# Predictions of a model fitted to DFT for possibly hypothetical materials

When S4 Te2 Y1 in R-3m is calculated with ML-r2SCAN+D4, the bulk elastic modulus is 26.0 GPa. We ran ML-r2SCAN+D4 on InAl3S6 in P31 and found that its shear modulus μ is 21.3 GPa. We ran ML-r2SCAN, quasi-harmonic to first order on Sr3(AsO4)2 in R-3m and found that its r²SCAN orientation-averaged coefficient of linear thermal expansion at 300 K is 16.0 10⁻⁶/K. When Ca2 Ge3 O11 Pb3 in P-6 (temperature: 300) is calculated with ML-r2SCAN meta-GGA, the isotopically pure average lattice thermal conductivity at 300 K (r2SCAN, BTE) is 0.76 W/m·K. When a-S0.54Te0.24Ge0.22 is calculated with ML-r2SCAN+rVV10 (remark: a learned potential made the glass), the E-modulus is 15.4 GPa. We ran ML-HSE06 hybrid DFT on substitutional Fe on the Be site in CaBe2N2 (calcium beryllium nitride) in P-3m1 (remark: further charges may be stable) and found that its (+1/0) CTL above the VBM is 1.58 eV. We ran ML-HSE06 with spin-orbit coupling where it matters, averaged at 300 K, over all directions on Ca1 Ge6 N6 Sr2 in P2_12_12 (carriers: holes) and found that its HSE06 mean hole effective mass mh* is 1.00 mₑ. When a film of HfSi on GaN (0001) is calculated with ML-r2SCAN meta-GGA, the specific interface energy γi is 0.38 J m⁻². We ran ML-BEEF-vdW, on RPBE's structures on a (001)-oriented surface of Fe-Os-Al compound Fe6OsAl in P4/mmm and found that its adsorption energy ΔE_ads of OH calculated with the BEEF-vdW functional is -0.82 eV. We ran ML-HSE06 hybrid DFT on the As2 Ni1 O7 Sr1(100) surface in P-1 (from the bulk band edges) and found that its E_vac − E_VBM is 8.35 eV. When Ag(001) on K-ended KMgF3(001) (cubic perovskite structure) is calculated with ML-r2SCAN+rVV10 (remark: this method failed a lab check), the interfacial cleavage energy is 0.30 J m⁻². We ran ML-r2SCAN+rVV10 with HSE06 band edges on Be (0001) deposited on SrO (110) and found that its φBn is 1.37 eV.